Estimates, from a fitted model

Columns: ML-estimated refractive index; ML-estimated formation enthalpy [eV per atom]; ML-estimated melting point [K]
cesium cobalt bromide CsCoBr₃ (P6₃/mmc), 1.83, -1.31, 811
silver molybdenum tungsten oxide Ag₂Mo₀.₇₅W₀.₂₅O₄, 2.14, -1.27, 991
silver bismuth selenide Ag₄Bi₂Se₅, 3.96, -0.22, 930
AgK₂SbO₄, 1.78, -1.50, 1108
In₄Cd₂Sc₂Te₃S₈, 2.70, -1.01, 1271
potassium nickel chromium oxide K₂Ni₂Cr₃O₁₂, 1.96, -1.75, 1147
H₂Se, 1.84, -0.06, 298
MgCa₂Si₂S₇, 2.14, -1.54, 1282
Ni₄K₂As₄O₁₅, 1.76, -1.57, 1483
ZnRb₂Si₂Te₆, 2.58, -0.61, 885
Sr₂SiS₄, 2.12, -1.84, 1597
PbV₂Zn₃O₈Cl₂, 2.02, -1.95, 1235
lithium aluminum sulfide LiAlS₂, 2.05, -1.50, 1498
Mg₀.₀₅₃₂Zn₀.₀₀₂₈Hf₀.₀₅₆Al₀.₈₈₈N, 2.16, -1.62, 2369
WCl4, 2.23, -0.94, 610